Machine-learning estimates, not calculations

According to surrogate r2SCAN+rVV10, Nb(110) deposited on SrAs(10-10) (remark: this method failed a lab check: work of separation) has a work of separation of 2.1 J m-2.
According to surrogate r2SCAN+rVV10, hexagonal CdS(11-20) deposited on CuInSe2(110) has a work of separation of 0.4 J m-2.
At the surrogate r2SCAN+rVV10 level, hexagonal CdSe(10-10) deposited on MgV2O6(10-1) shows a work of separation of 0.4 J m-2.
According to surrogate r2SCAN+rVV10, Mo(110) deposited on Cu3Au(111) has a work of separation of 3.8 J m-2.
According to surrogate r2SCAN+rVV10, R-3m Bi(01-12) on Pm-3m CoAl(110) has a work of separation of 1.9 J m-2.
At the surrogate r2SCAN+rVV10 level, Co2MnSn(111) deposited on InTaO4(010) (remark: this method failed a lab check: work of separation) shows a work of separation of 1.9 J m-2.
According to surrogate r2SCAN+rVV10, Imma Zn2SnO4(010) [spinel (110)] on R-3 Ba2BiSbO6(11-20) has a work of separation of 1.6 J m-2.
According to surrogate r2SCAN+rVV10, Fd-3m HfMo2(100) on P4/mmm NbIr(100) has a work of separation of 5.6 J m-2.
At the surrogate r2SCAN+rVV10 level, HoTl(110) deposited on CoSi2(111) shows a work of separation of 2.6 J m-2.
According to surrogate r2SCAN+rVV10, Pd5B2(100) deposited on Ti3Ge(101) has a work of separation of 3.8 J m-2.
At the surrogate r2SCAN+rVV10 level, LaAlO3(10−10) (rhombohedral perovskite structure) covered by Ca(111) (remark: this method failed a lab check: a work of adhesion's change between two substrates) shows a work of separation of 1.1 J m-2.
According to surrogate r2SCAN+rVV10, Pb(111) deposited on Cu(111) has a work of separation of 2 J m-2.
At the surrogate r2SCAN+rVV10 level, WSi2(101) deposited on ThGe(100) shows a work of separation of 2.5 J m-2.
According to surrogate r2SCAN+rVV10, I4/m Nb5Te4(110) on P-3m1 SnS2(0001) (remark: this method failed a lab check: work of separation) has a work of separation of 0.4 J m-2.
At the surrogate r2SCAN+rVV10 level, ScPt3(110) deposited on LaScO3(001) (remark: this method failed a lab check: work of separation) shows a work of separation of 2.1 J m-2.
According to surrogate r2SCAN+rVV10, ZrOS(100) deposited on SrO2(001) has a work of separation of 1.3 J m-2.
At the surrogate r2SCAN+rVV10 level, TiRu(100) deposited on MoB2(10-14) shows a work of separation of 4.4 J m-2.
At the surrogate r2SCAN+rVV10 level, Cmcm BaPdS2(110) on F-43m AlAs(110) shows a work of separation of 0.6 J m-2.
According to surrogate r2SCAN+rVV10, TiAlN2(110) [rock salt (100)] deposited on KYS2(0001) (remark: this method failed a lab check: work of separation) has a work of separation of 0.1 J m-2.
At the surrogate r2SCAN+rVV10 level, Sr(0001) deposited on Nb3Ge(100) shows a work of separation of 1.9 J m-2.
At the surrogate r2SCAN+rVV10 level, GdNbO4(110) deposited on Ba3Nb2O8(0001) shows a work of separation of 1 J m-2.
According to surrogate r2SCAN+rVV10, Fddd TiGe2(010) on Fm-3m Ag(100) has a work of separation of 1.8 J m-2.
At the surrogate r2SCAN+rVV10 level, Al(100) deposited on Y2C3(110) shows a work of separation of 2 J m-2.
At the surrogate r2SCAN+rVV10 level, V(110) deposited on Y3TaO7(110) (remark: this method failed a lab check: work of separation) shows a work of separation of 2.7 J m-2.